Machine-learning estimates for known or invented materials.

Task: estimate the ML-r²SCAN+rVV10 with HSE06 band edges result for monolayer HfS2 on Al(111) (remark: this method failed a lab check).
Answer: Schottky barrier Φn 0.28 eV

Q: What does ML-DFT (r2SCAN) give for the (110) surface of Al1 As1 K1 [P2_13]?
A: The CO adsorption energy (r2SCAN) is -0.74 eV.

Q: What does ML-hybrid DFT (HSE06) give for N on O's site in Ca3GeSi2O9 [P21/c] (remark: further charges may be stable)?
A: The E(1-/0) - E_VBM is 2.29 eV.

Task: estimate the ML-DFT (r2SCAN) result for Ba3 Lu2 O17 Ti3 Zn5 [P-1].
Answer: clamped-ion dielectric permittivity ε(∞) 4.34

Task: estimate the ML-r²SCAN+rVV10 result for the (100) surface of Cd1 Sb2 Sr2 [Ibam].
Answer: ionization potential 3.48 eV

Q: What does ML-r²SCAN+rVV10 with HSE06 band edges give for P4/mmm MnS(100) on P-3m1 La2O3(0001) (remark: this method failed a lab check)?
A: The Schottky barrier Φn is 1.80 eV.

Task: estimate the ML-r²SCAN+rVV10 result for rhombohedral Ba2PCl (01-12) on cubic PbS (100) (remark: this method failed a lab check).
Answer: interface separation energy 0.60 J m-2

Q: What does ML-DFT (r2SCAN) give for AlGaN2 (000-1) with a Ni2Si overlayer?
A: The interface energy E_int is 2.22 J m-2.

Q: What does ML-r²SCAN+rVV10 give for the (010) surface of SiTe2Se2 [Pca21]?
A: The ionization potential is 5.28 eV.

Task: estimate the ML-r²SCAN with HSE06 band edges result for AlN (10-10) with an Yb overlayer (remark: this method failed a lab check).
Answer: Schottky barrier Φn 2.51 eV

Q: What does ML-r²SCAN with HSE06 band edges give for Cl(O) in O4 Sn1 Ti1 [Cmmm] (remark: further charges may be stable)?
A: The E(0/1+) - E_VBM is 3.19 eV.

Q: What does ML-DFT (r2SCAN) give for the (11-23) surface of Bi1 Na4 O8 Y3 [R-3m] (from the bulk band edges)?
A: The ionization potential is 4.11 eV.